{"compound": "Ba₁₄O₃₉V₁₄", "space_group": "P1, triclinic", "method": "ML-r²SCAN+U", "Young modulus [GPa]": 151}